{"formula": "non-crystalline 96GeO2·4SrO", "xc": "ML-r2SCAN", "remark": "a learned potential made the glass", "predicted gap with tail states [eV]": 3.61}
{"formula": "non-crystalline Ge17Sb23S60", "xc": "ML-HSE06", "remark": "a learned potential made the glass", "predicted gap without tail states [eV]": 2.56}
{"formula": "non-crystalline 71SiO2·19TiO2·10SrO", "xc": "ML-HSE06", "remark": "a learned potential made the glass", "predicted gap with tail states [eV]": 4.66}
{"formula": "non-crystalline As52Se9S39", "xc": "ML-r²SCAN+D3", "remark": "a learned potential made the glass", "predicted gap without tail states [eV]": 1.82}
{"formula": "amorphous Al76Sc16Sb8 oxide", "xc": "ML-HSE06", "remark": "a learned potential made the glass", "predicted gap with tail states [eV]": 4.91}
{"formula": "amorphous Mg57Au24Ta10Sb9 oxide", "xc": "ML-HSE06", "remark": "a learned potential made the glass", "predicted gap with tail states [eV]": 4.00}
{"formula": "amorphous As9Te91", "xc": "ML-r²SCAN+D3", "remark": "a learned potential made the glass", "predicted gap without tail states [eV]": 0.85}
{"formula": "amorphous Si12Sb10Se78", "xc": "ML-r²SCAN+D3", "remark": "a learned potential made the glass", "predicted gap without tail states [eV]": 1.54}
{"formula": "amorphous Sb50La36Y14 oxynitride with 28% N", "xc": "ML-HSE06", "remark": "a learned potential made the glass", "predicted gap with tail states [eV]": 3.18}
{"formula": "amorphous Ta37Si35Y14Al14 oxide", "xc": "ML-r2SCAN", "remark": "a learned potential made the glass", "predicted gap with tail states [eV]": 3.94}
{"formula": "amorphous As94Sc6 oxide", "xc": "ML-r2SCAN", "remark": "a learned potential made the glass", "predicted gap with tail states [eV]": 3.26}
{"formula": "non-crystalline 65SrO·35SiO2", "xc": "ML-r2SCAN", "remark": "a learned potential made the glass", "predicted gap with tail states [eV]": 3.85}